Surrogate-model predictions

SiC, W on interstitial sites in the +2 charge state, 4H | estimated HSE06 | migration barrier: 2.79 eV
alpha-quartz SiO2 (P3221), 1NN complex of Ga on the Si sublattice with an extra C atom between lattice sites | ML-HSE06 (remark: shallow levels aren't counted) | thermodynamic +1/0 level above the valence band: 3.61 eV
bixbyite In2O3 (Ia-3), Ti on In's site next to interstitial vanadium (V, which isn't a vacancy) | ML-hybrid DFT (HSE06) | binding energy (positive if they attract) (Ti_In(+1) + vanadium_i(+2) → Ti_In–vanadium_i(+3)): -0.51 eV
sapphire (Al2O3), Na on Al's site next to Ta on Al's site | estimated HSE06 | binding energy (attraction positive) for Na_Al(-1) + Ta_Al(+2) → Na_Al–Ta_Al(+1): 1.38 eV
wurtzite GaN, single W atom replacing Ga directly beside the Ga interstitial | ML-HSE06 | pair binding energy (W_Ga(0) + Ga_i(+1) → W_Ga–Ga_i(+1)): 1.78 eV
zinc-blende GaAs, Zn substituting for Ga as a nearest neighbour of F at an interstitial site | surrogate HSE06 | complex binding energy with E_F at the conduction band's bottom: -0.35 eV
beta-Si3N4 (P63/m), complex of substitutional Br on the N sublattice and a vacancy on the N site | ML-HSE06 (remark: shallow levels aren't counted) | -1/-2 charge-state transition energy above the VBM: 4.82 eV
TiO2 (I41/amd), F migration by the vacancy mechanism, anatase, on O's site, paired with a vacancy of O, charge +3 | surrogate r2SCAN | migration enthalpy: 1.22 eV
polar orthorhombic HfO2, extra, interstitial manganese atom beside lanthanum at a hafnium site | ML-estimated HSE06 (remark: shallow levels aren't counted) | transition level above valence band (-1/-2): 4.71 eV
wurtzite ZnO, I at an O site paired with Li replacing a Zn atom | ML-estimated HSE06 (remark: shallow levels aren't counted) | location of ε(+2/+1) above the valence band edge: 0.44 eV
bulk 2H-MoS2, nearest-neighbour configuration of a vacancy left by a missing Mo atom and substitutional Sc on the Mo site | estimated HSE06 (remark: shallow levels aren't counted) | transition level for -2/-3 relative to the VBM: 0.95 eV
Si2N2O (Cmc21), Re at a Si site paired with S replacing a N atom | ML-predicted HSE06 (remark: shallow levels aren't counted) | ε(+1/0) above the valence band maximum: 3.39 eV
zinc-blende ZnSe, complex of Y at a Zn site and a H_i interstitial | ML-estimated HSE06 | binding energy with pair and constituents neutral: 2.05 eV
2H-WSe2 (P63/mmc), Ca on W's site next to Mg on W's site | ML-predicted HSE06 (remark: shallow levels aren't counted) | transition level above valence band (0/-1): 0.6 eV
litharge-type SnO, 1NN complex of Y occupying one Sn site with Si occupying one Sn site | surrogate HSE06 | binding energy, neutral complex from neutral partners: 0.18 eV
monoclinic ZrO2, extra, interstitial Fe atom paired with interstitial O | estimated HSE06 | neutral binding energy: 2.44 eV
BAs, interstitial Mn atom in the +1 charge state, zinc-blende | ML-predicted r2SCAN | migration energy: 1.89 eV
wurtzite AlN (P63mc), Li_Al-Cr_i pair | surrogate HSE06 | binding energy for E_F pinned at the valence band's top: 1.91 eV
zinc-blende GaP, vacancy-assisted N on P sites (with V_P), q = -2 | surrogate r2SCAN | diffusion barrier: 2.64 eV
SiGe, ordered as zinc blende (the real alloy is random), Pt at a Si site paired with a V_Si vacancy | ML-predicted HSE06 (remark: shallow levels aren't counted) | transition level above valence band (-1/-2): 0.7 eV
h-BN, nearest-neighbour configuration of F substituting for N and one Ni atom in an interstitial position | ML-HSE06 | energy gain upon F_N(0) + Ni_i(0) → F_N–Ni_i(0): 2.14 eV
diamond-cubic Ge (#227), vanadium interstitial next to a single vacancy | ML-HSE06 (remark: shallow levels aren't counted) | transition level ε(1+/1-) measured from the VBM: 0.09 eV
Hf0.5Zr0.5O2 in hafnia's polar orthorhombic form, with Hf and Zr in alternate (001) planes, complex of Ag on the Zr site and Ti on the Hf site | estimated HSE06 (remark: shallow levels aren't counted) | -2/-3 level below the conduction band minimum: 3.73 eV
InGaZnO4 (P2/m), Fe-on-In substitution directly beside the Nb_Ga substitutional defect, an ordered alloy | surrogate HSE06 | complex binding energy, Fe_In(0) + Nb_Ga(+2) → Fe_In–Nb_Ga(+2): 0.08 eV